TaNi$_3$Zn$_2$ (space group P4/mmm)
functional: ML-r2SCAN
ħω of the lowest plasmon: 15.0 eV

Hf$_2$PdSn$_6$ (space group Cmmm)
functional: ML-r2SCAN
ħω of the lowest plasmon: 14.7 eV

CaIr$_5$Bi$_3$ (space group Cmcm)
functional: ML-r2SCAN
ħω of the lowest plasmon: 15.2 eV

La$_6$SrIn$_5$ (space group Cmmm)
functional: ML-r2SCAN
ħω of the lowest plasmon: 11.0 eV